Estimates, from a fitted model

For each compound: ML-estimated incompressibility [GPa]; ML-estimated linear thermal expansion coefficient [ppm/K]; ML-estimated thermal conductivity [W m⁻¹ K⁻¹]; ML-estimated highest phonon frequency ω_max [cm⁻¹]; ML-estimated enthalpy of formation ΔH_f [eV per atom]
SnTi3HoDy3O14: 185 8.7 1.5 790 -3.4
AlZrLa: 65 9.6 5.0 270 -0.37
NiMoC2: 272 7.1 27 830 -0.05
Sn2LaN2: 64 12.6 10 540 -0.70
Ru4Al3B1.8Ge0.2: 228 9.0 22 660 -0.59
TiW2O8: 79 -8.1 3.7 1000 -2.5
Mn0.99Mg0.01: 128 22.2 5.8 310 -0.06
CaBa2Si2O7: 89 11.4 1.8 1000 -3.4
ZnDyO3: 161 9.7 4.2 640 -2.8
FeAg (Pnma): 113 17.4 45 230 0.25
Os0.9Ni0.1: 382 5.9 61 240 0.00
TiTe2O8: 99 6.1 5.8 900 -1.6
HoNO4: 90 14.6 3.6 1300 -1.8
ZrF: 91 10.9 6.3 360 -2.4
Cs2RuO3: 39.1 22.8 1.3 710 -1.5
Sr2NiO2S2Se2: 45.0 16.4 1.6 770 -1.6
AlHf3OTi (#194): 157 8.8 10 530 -1.2
BH4Mo2NO8: 33.5 21.5 2.0 2500 -1.6
Na8PbO6: 57 24.3 3.5 470 -1.5
CdB5S8: 41.3 9.5 3.9 860 -0.53
Al0.49Fe0.51O2H (#31): 161 9.5 6.4 1900 -2.0
Tl1.73Cd0.27Mn2O7: 196 8.2 2.9 700 -1.5
Os2FeS5Br: 53 11.7 3.9 430 -0.49
NaSi3BiO8: 59 9.7 1.5 1100 -2.6